{"compound": "W8V6O19", "space_group": "Amm2", "system": "neutral O vacancy, O-rich", "method": "ML-r²SCAN", "formation enthalpy [eV]": 4.73}
{"compound": "Sc4Ni7Zn", "space_group": "P-3m1", "system": "(01-13) surface", "method": "ML-r²SCAN", "surface energy σ [J m⁻²]": 1.86}